Please note that all values here are machine-learned estimates of the indicated method's results, not actual calculations or measurements. Some random noise has been added.

Density functional theory with ML-estimated r2SCAN puts the interface segregation energy (referenced to the dopant inside the semiconductor, negative if the best interface site attracts it) for the Cr interstitial where Ru2Si (Co2Si type) meets Ge(110) (remark: an idealized interface) at about -3.1 eV.
What does ML-estimated r2SCAN give for the energy of segregation (dopant at the optimal interface site minus dopant in the semiconductor) of a substitutional Se atom at the junction of Mg (hcp) and SiGe(110) (remark: an idealized interface)? about -1.66 eV.
The short answer is that the ML-estimated r2SCAN dopant segregation energy (positive if the dopant prefers the semiconductor interior to every interface site) for the N interstitial located at the Si(001)/ZrNi2Si2 (relaxed from COD 1530965) boundary (remark: an idealized interface) is -2.0 eV.
For a system consisting of one H atom in an interstitial position in the interfacial region of amorphous Hf0.5Zr0.5O1.45N0.36/Si(001) (remark: an idealized interface; a learned potential made the glass), the ML-estimated r2SCAN interface segregation energy (lowest-energy interface site minus semiconductor bulk site) is -1.2 eV.
Note on one Ge atom in place of a host Si atom placed at the Y2In-on-Si(001) interface (remark: an idealized interface): interface segregation energy (lowest-energy interface site minus semiconductor bulk site) with ML-estimated r2SCAN is 0.03 eV.
Evaluating the bulk-to-interface transfer energy (dopant energy at the best interface site minus that in the semiconductor) for interstitial O at the interface between NbAl3 and Si(001) (remark: an idealized interface) with ML-estimated r2SCAN gives -0.23 eV.
ML-estimated r2SCAN predicts the minimum segregation energy (interface minus semiconductor interior, at the most favourable site) for one Ru atom in an interstitial position at the interface between VCoSi and SiGe(110) (remark: an idealized interface) to be -2.5 eV.
In ML-estimated r2SCAN, the segregation energy (final minus initial energy as the dopant leaves the semiconductor interior for the best interface site) associated with the Nb_i defect at the plane of contact between AuCu and Si(001) (remark: an idealized interface) is -1.4 eV.
Question: For Te on a host lattice site at the buried interface of HfMo2-covered Si(110) (remark: an idealized interface), what is the energy of segregation (dopant at the optimal interface site minus dopant in the semiconductor) in ML-estimated r2SCAN? Answer: about -2.28 eV.
The entry for the Se-on-Si substitution sitting between the Nb film and the SiGe(110) surface (remark: an idealized interface) records the ML-estimated r2SCAN segregation energy (best interface site versus semiconductor bulk, negative values favour pile-up) as -2.5 eV.
With ML-estimated r2SCAN, the interfacial segregation energy for As on a host lattice site where VGe2 (CrSi2 type) meets Si(111) (remark: an idealized interface) is about -0.98 eV.
The entry for substitutional Be on the Si site at the Mo2C/SiGe(001) interface (remark: an idealized interface) records the ML-estimated r2SCAN energy of segregation (dopant at the optimal interface site minus dopant in the semiconductor) as about -1.2 eV.
For one Cl atom in an interstitial position sitting between the Na film and the Si(001) surface (remark: an idealized interface), ML-estimated r2SCAN gives the bulk-to-interface transfer energy (dopant energy at the best interface site minus that in the semiconductor) as -6.3 eV.
Checked the ML-estimated r2SCAN segregation energy (dopant energy at the best interface site minus that inside the semiconductor) for the Mo_i defect in the interfacial region of Zr (hcp)/Si(111) (remark: an idealized interface) and got -3.12 eV.
The ML-estimated r2SCAN dopant segregation energy (best interface site relative to the semiconductor interior, negative if the interface is preferred) for the Na interstitial at the interface that Si(110) forms with Y (remark: an idealized interface) is -3.0 eV.
For reference, the ML-estimated r2SCAN segregation energy for one Zr atom in an interstitial position located at the Si(001)/amorphous Y0.8Al0.2O1.5 boundary (remark: an idealized interface; a learned potential made the glass) is about -2.6 eV.
The value we adopt for the ML-estimated r2SCAN energy of segregation (dopant at the optimal interface site minus dopant in the semiconductor) of an interstitial Zn atom at the buried interface of LaSe (relaxed from COD 1539378)-covered Si(111) (remark: an idealized interface) is -2.9 eV.
Question: For H at an interstitial site at the junction of Lu and Si(111) (remark: an idealized interface), what is the energy of segregation (dopant at the optimal interface site minus dopant in the semiconductor) in ML-estimated r2SCAN? Answer: about -1.4 eV.
